Surrogate-model predictions

Within ML-estimated r²SCAN, Caᵢ diffusion in zircon-type ZrSiO₄ (I4₁/amd, No. 141) (q=+2) is found to have a migration barrier of 0.25 eV.
Sb migration by the interstitial mechanism in Y3Al5O12 (Ia-3d) (garnet, charge +3) was studied in ML-estimated r²SCAN, where its migration barrier equals 1.37 eV.
The Sc-N pair (Sc_{Ga}–Nᵢ) in gallium nitride was studied in surrogate HSE (remark: shallow levels aren't counted), where its transition level above valence band (+2/+1) equals 0.4 eV.
Within ML-HSE, the I-Li pair (I_{O}–Li_{Zn}) in zinc oxide is found to have a binding energy (positive if they attract) (I_O(+1) + Li_Zn(-1) → I_O–Li_Zn(0)) of 1.11 eV.
The F-Li pair (Fᵢ–Liᵢ) in low quartz (silica) was studied in ML-predicted HSE, where its binding energy (positive if they attract) (F_i(-1) + Li_i(+1) → F_i–Li_i(0)) equals 1.49 eV.
Within ML-estimated HSE, the Fe-H pair (Fe_{Hf}–Hᵢ) in monoclinic hafnium oxide (P2₁/c, No. 14) (remark: shallow levels aren't counted) is found to have a transition level above valence band (-1/-3) of 4.77 eV.
Within ML-predicted HSE, the As-vacancy pair (As_{O}–V_{O}) in sapphire (alumina) is found to have a binding energy (positive if they attract) (Fermi level at the conduction band's bottom) of 0.9 eV.
The Ge-Fe pair (Ge_{In}–Feᵢ) in bixbyite indium oxide was studied in surrogate HSE (remark: shallow levels aren't counted), where its transition level below conduction band (+2/+1) equals 0.38 eV.
The Al-Cl pair (Al_{Si}–Cl_{C}) in β-silicon carbide was studied in surrogate HSE (remark: shallow levels aren't counted), where its transition level above valence band (+1/0) equals 2.07 eV.
The Cl-Lu pair (Cl_{O}–Lu_{Zr}) in monoclinic zirconia was studied in surrogate HSE (remark: shallow levels aren't counted), where its transition level above valence band (0/-1) equals 4.94 eV.
Ge migration by the interstitial mechanism in Y2O3 (Ia-3) (bixbyite, charge +2) was studied in estimated r²SCAN, where its migration barrier equals 1.5 eV.
Within ML-HSE, the As-Ca pair (As_{Si}–Ca_{Si}) in β-silicon nitride (remark: shallow levels aren't counted) is found to have a transition level above valence band (0/-1) of 1.33 eV.